Approximate values: calculated results with some random noise added.

Approximate r2SCAN meta-GGA segregation energy (from the interior of Si) for GaP on Si(001) with Mg incorporated on Si sites at the interface (0.84×10¹⁴/cm²): about -1.94 eV.
Turning to migration of the Zn_{Ga}–v_{Ga} pair in β-gallium sesquioxide (net charge -4) (remark: The guest and the vacancy have formal charges of one sign, so they may repel, and be kept together only by the definition), the approximate r2SCAN meta-GGA upper bound on the migration barrier (within the (1 0 0) plane) amounts to 2.37 eV.
For P substituting for Si in plane 4 (site 1, 4 Si neighbors) at the a-Ti0.33Si0.67/Si interface, sample 1, we find the approximate r²SCAN (VASP, relaxed) shift of the electron barrier to be about -0.71 eV.
Checked the approximate r2SCAN meta-GGA upper bound on the migration barrier (in all three dimensions) for vanadium interstitial migration in θ-aluminum(III) oxide (triply positive, unpaired electrons: 2) and got 1.4 eV.
Checked the approximate r2SCAN meta-GGA migration barrier (in all three dimensions) for H interstitial migration in diamond-cubic carbon (singly positive) and got about 0.31 eV.
The short answer is that the approximate r2SCAN meta-GGA transition level above valence band (-1/-2) for a vacancy of C next to interstitial H in C (Fd-3m) is 3.72 eV.
The approximate HSE06 hybrid DFT result for the migration barrier (in all three dimensions) of Fe migration by the vacancy mechanism in Sc2O3 (Ia-3, bixbyite, on Sc's site, paired with a vacancy of Sc, charge -3, unpaired electrons: 5) is about 1.84 eV.
The approximate HSE06 with spin–orbit coupling prediction for the hole barrier from the first layer into the second of InxGa1−xAs (x = 0.375)/AlAs, strained to AlP0.5625Sb0.4375 (001) is 0.6 eV.
Approximate r²SCAN+rVV10 with HSE06 band edges | the WS2 (0001)/Cu2WS4 (001) interface | valence offset (film less substrate) | about 1.1 eV
The approximate HSE06 with spin–orbit coupling prediction for the hole barrier from the first layer into the second of AlSb/AlAs1−xSbx (x = 0.75), strained to GaSb (001) is -0.08 eV.
Result for a vertical MoTeS/MoxW1−xTe2 (x = 0.75) heterostructure of monolayers, approximate r²SCAN+rVV10 with HSE06 band edges level, electron barrier from the lower sheet into the upper: -1.2 eV.
